Surrogate-model predictions

[surrogate r²SCAN+rVV10] Ti2C(111) [Fd-3m] on top of Au(111) [Fm-3m]: interfacial work of separation = 4.22 J m⁻²
[surrogate r²SCAN+rVV10] SrMoO4(112) with a Co(0001) overlayer (remark: this method failed a lab check: a work of adhesion's change between two substrates): interfacial work of separation = 0.8 J m⁻²
[surrogate r²SCAN+rVV10] Pm-3m VTc(100) on Fd-3m ZnCr2O4(100) (remark: this method failed a lab check: work of separation): interfacial work of separation = 4.03 J m⁻²
[surrogate r²SCAN+rVV10] W5Si3(110) [I4/mcm] on top of TiNiSn(110) [F-43m] (remark: this method failed a lab check: work of separation): interfacial work of separation = 3.79 J m⁻²
[surrogate r²SCAN+rVV10] Pnma Pt2Ge3(201) on P4/nmm LaOF(100) (remark: this method failed a lab check: work of separation): interfacial work of separation = 0.87 J m⁻²
[surrogate r²SCAN+rVV10] Bi2S3(100) [Pnma] on top of Cu3TaSe4(110) [P-43m]: interfacial work of separation = 0.5 J m⁻²
[surrogate r²SCAN+rVV10] P-6m2 TaN(10-10) on I4/mmm OsAl2(001) (remark: this method failed a lab check: work of separation): interfacial work of separation = 2.39 J m⁻²
[surrogate r²SCAN+rVV10] NdGa2(10-12) [P6/mmm] on top of Nb3B2(111) [P4/mbm]: interfacial work of separation = 3.32 J m⁻²